# Machine-learning estimates (not calculations)

ML-r²SCAN run on ZrTaN3 in Cmcm finished: bulk modulus = 284 GPa
ML-r2SCAN with HSE06 band edges run on NbIr on AlN(10-10) (remark: this method failed a lab check) finished: electron barrier = 2.80 eV
ML-r²SCAN run on LuSi on AlN(0001) finished: interface energy = 1.83 J/m²
ML-r²SCAN run on tetragonal Li₄OCl₂ in I4/mmm finished: electronic permittivity = 2.77